Surrogate-model predictions for known or invented materials (not first-principles results).

ML-r²SCAN+rVV10 gives La6ZnS5 (lanthanum zinc sulfide) [R32] a longitudinal acoustic velocity of 4.7 km/s.

ML-r2SCAN gives Ba4Y2NbAg6Ir2 [C2/m] a 13 component of the elastic stiffness tensor in Voigt notation of 28 GPa.

ML-r2SCAN predicts that Al4Fe4Ni4Pd3Ru [Cm] has a spin polarisation P(EF) of -43 %.

ML-r²SCAN+U shifted to the HSE06 gap predicts that GaAlF6 (gallium aluminum fluoride) [R-3] has an Abbe value of 119.